In place of calculations or measurements, all entries below give a machine-learned model's estimate of what the named method would yield. Some random noise has been added.

The surrogate r2SCAN+rVV10 relaxed work of separation for the Cu(001)/Pd2Si(11-21) (Fe2P structure) interface after the addition of H at a coverage of 1/4 ML (remark: this method has passed no lab check, and failed one on pairs that react) is 2.6 J/m2.
For an interface between Fe3Si and Si(111) containing the P-on-Si substitution (remark: an idealized interface), the interface segregation energy (lowest-energy interface site minus semiconductor bulk site) at the surrogate r2SCAN level of theory is about -0.6 eV.
The surrogate r2SCAN+rVV10 functional places the relaxed film-substrate work of separation for the Ag(001)/paratellurite-type TeO2(101) boundary decorated with 0.60 ML of S (remark: this method failed a lab check: a work of adhesion's change between two substrates) at 0.54 J/m2.
Next is Ag(001) bonded to delafossite-type PdCoO2(01-12) with 8.1 atoms/nm² of Ti in between (remark: not checked against measurements), where surrogate r2SCAN puts the relaxed work of separation (cost per unit area of detaching the film, with the impurity on the more favourable face) at 0.3 J/m².
For In substituting for Si placed at the amorphous Hf0.5Zr0.5O1.45N0.36-on-Si(001) interface (remark: an idealized interface; a learned potential made the glass), surrogate r2SCAN gives the dopant segregation energy (best interface site relative to the semiconductor interior, negative if the interface is preferred) as -0.4 eV.
The association energy (energy released on pairing, with all species neutral) that surrogate HSE06 assigns to one H atom in place of a host O atom as a nearest neighbour of a single H interstitial in anatase TiO2 is 1.47 eV.
Within surrogate r2SCAN, the segregation energy (energy change on moving the dopant from inside the semiconductor to its most stable interface site) for the Zr interstitial at the buried interface of TiNi3-covered Si(111) (remark: an idealized interface) comes to -3.71 eV.
Density functional theory with surrogate HSE06 puts the binding energy (energy released when two neutral defects form a neutral pair) for anatase TiO2 with a vacancy left by a missing Ti atom sitting right next to one Co atom in place of a host Ti atom at -0.1 eV.
If you need the pair stabilization energy (energy saved by combining two neutral defects into a neutral complex) for one Zn atom in place of a host B atom paired with the Ta-on-B substitution at nearest-neighbour distance in zinc-blende BAs, surrogate HSE06 gives 1.08 eV.
Note on Mo(110)/rock salt-type TiN(110) with Zr at a coverage of 0.55 ML between film and substrate (remark: this method has passed no lab check, and failed one on pairs that react): relaxed work of separation (cost per unit area of detaching the film, with the impurity on the more favourable face) with surrogate r2SCAN+rVV10 is 3.86 J/m².
The predicted pairing energy (isolated neutral defects minus neutral pair, positive if bound) for a vacancy on the B sublattice and the Co_B substitutional defect side by side in bulk hexagonal BN, using surrogate HSE06, is 3.16 eV.
Within the surrogate HSE06 approximation, the pairwise binding energy for the Ge_Hf substitutional defect and As on the O sublattice on neighbouring sites in hafnon, HfSiO4 (remark: all defects neutral) takes the value about 2.4 eV.
With the surrogate HSE06 functional, the pair binding energy for the Hf-on-Ge substitution paired with Br on a host lattice site at nearest-neighbour distance in germanium (remark: all defects neutral) works out to 2.4 eV.
Within surrogate r2SCAN, the dopant segregation energy for interstitial Co at the interface of PdGe on Si(001) (remark: an idealized interface) comes to -1.8 eV.
The entry for Nb(110) in contact with Ti-ended Ti5Si3(0001) (Mn5Si3 structure) across an interface containing 0.22 ML of S (remark: not checked against measurements) records the surrogate r2SCAN relaxed film-substrate work of separation as about 2.5 J/m2.
The surrogate r2SCAN prediction for the segregation energy (energy change on moving the dopant from inside the semiconductor to its most stable interface site) of Os on Si(110) with one Al atom in an interstitial position at the interface (remark: an idealized interface) is -2.2 eV.
Estimated neutral-state binding energy for a single As atom replacing Zr as a nearest neighbour of B on the Zr sublattice in ZrO2 (surrogate HSE06): about 3.5 eV.
